| Formula | Symmetry | Functional | Result |
|---|---|---|---|
| AlInS3 | Cmc21 | ML-r²SCAN and r²SCAN+rVV10 | electronic permittivity 5.73 |
| Sb2Ru2O9 | No. 5 | ML-hybrid DFT (HSE06) | electronic permittivity 6.95 |
| Sr8As4OF2 | P2/c | ML-hybrid DFT (HSE06) | electronic permittivity 5.95 |
| ZnSnP2 | No. 122 | ML-DFT (r2SCAN) | electronic permittivity by r2SCAN 10.5 |
| Dy2BeS4 | No. 62 | ML-DFT (r2SCAN) | electronic permittivity 5.47 |
| FeCuPd2O6 | C2/m | ML-r²SCAN+U and HSE06 | electronic permittivity 7.69 |
| Hf2N2S | No. 194 | ML-hybrid DFT (HSE06) | electronic permittivity 7.38 |
| Mg3SiO5 | No. 186 | ML-DFT (r2SCAN) | electronic permittivity 2.78 |
| Cd6ZrSe8 | No. 225 | ML-hybrid DFT (HSE06) | electronic permittivity 8.7 |
| CuHg2AlTe4 | No. 31 | ML-DFT (r2SCAN) | electronic permittivity by r2SCAN 11.0 |
| LiGaTe2 | No. 26 | ML-HSE06, on the structure from r²SCAN+rVV10 | electronic permittivity in HSE06 6.40 |
| BeZrN2 | P3m1 | ML-DFT (r2SCAN) | electronic permittivity by r2SCAN 7.34 |
| BaZnGeP2O9 | P-1 | ML-hybrid DFT (HSE06) | electronic permittivity 2.86 |
| Mn12As3PTe6 | No. 8 | ML-DFT (r2SCAN) | electronic permittivity by r2SCAN 9.7 |
| RbGa2TiSbO8 | No. 84 | ML-DFT (r2SCAN) | electronic permittivity 3.68 |
| Ag3RhHfO5 | I41/amd | ML-hybrid DFT (HSE06) | electronic permittivity 5.67 |